LiMg14AlO16 (Pmmm), at 300 K by ML-r2SCAN -> κL (isotopically pure) 22.8 W/m·K
Ni3Si on AlAs(001) by ML-r2SCAN -> interface energy per unit area 1.31 J m⁻²
tetragonal copper aluminum diselenide (I-42d, no. 122), rhodium dopant on an aluminum site (RhAl), in the growth that favours it most by ML-r2SCAN with HSE06 band edges (remark: further charges may be stable) -> formation energy with the Fermi level at midgap 1.27 eV
monoclinic Ga3Pt9Tb2(22-1) surface (C2/c, no. 15) by ML-r2SCAN -> surface energy γ 1.60 J m⁻²